Within ML-r2SCAN+rVV10 with HSE06 band edges, a film of RuSe<sub>2</sub> (100) on ZnO (11-20) is found to have a ΔE<sub>v</sub> (film relative to the substrate) of 1.02 eV.
a film of Bi<sub>2</sub>Ti<sub>4</sub>O<sub>11</sub> (201) on hexagonal BN (0001) was studied in ML-r2SCAN+rVV10 with HSE06 band edges, where its ΔE<sub>v</sub> (film relative to the substrate) equals -0.89 eV.
P4mm PbTiO3(100) on P41212 TeO2(110) was studied in ML-r2SCAN+rVV10 with HSE06 band edges, where its ΔE<sub>v</sub> (film relative to the substrate) equals 0.54 eV.
Within ML-r2SCAN+rVV10 with HSE06 band edges, a film of CaPtO<sub>3</sub> (001) on ZnSiN<sub>2</sub> (100) is found to have a ΔE<sub>v</sub> (film relative to the substrate) of -0.15 eV.
Within ML-r2SCAN+rVV10 with HSE06 band edges, a film of Gd<sub>3</sub>NbO<sub>7</sub> (010) on SiO<sub>2</sub> (001) [P4<sub>1</sub>2<sub>1</sub>2] (remark: 4f levels left out) is found to have a ΔE<sub>v</sub> (film relative to the substrate) of 2.36 eV.
a film of monoclinic ZrO<sub>2</sub> (11-1) on GaS (0001) was studied in ML-r2SCAN+rVV10 with HSE06 band edges, where its ΔE<sub>v</sub> (film relative to the substrate) equals -1.54 eV.
Within ML-r2SCAN+rVV10 with HSE06 band edges, a film of MgH<sub>2</sub> (100) on tetragonal BaTiO<sub>3</sub> (100) is found to have a ΔE<sub>v</sub> (film relative to the substrate) of 0.84 eV.
Within ML-r2SCAN+rVV10 with HSE06 band edges, a film of RuP<sub>2</sub> (010) on ThSiO<sub>4</sub> (100) is found to have a ΔE<sub>v</sub> (film relative to the substrate) of 2.96 eV.
a film of triclinic HfZrO<sub>4</sub> (001) [baddeleyite (001)] on Xe (111) was studied in ML-r2SCAN+rVV10 with HSE06 band edges, where its ΔE<sub>v</sub> (film relative to the substrate) equals -0.01 eV.
Within ML-r2SCAN+rVV10 with HSE06 band edges, a film of Te (10-10) on ZrS<sub>3</sub> (001), fit 2 is found to have a ΔE<sub>v</sub> (film relative to the substrate) of 1.82 eV.
Within ML-r2SCAN+rVV10 with HSE06 band edges, a film of Ar (110) on AgScSe<sub>2</sub> (10-10) is found to have a ΔE<sub>v</sub> (film relative to the substrate) of -5.40 eV.
a film of CdZnTe<sub>2</sub> (100) [zincblende (110)] on RuSi (100) was studied in ML-r2SCAN+rVV10 with HSE06 band edges, where its ΔE<sub>v</sub> (film relative to the substrate) equals -0.44 eV.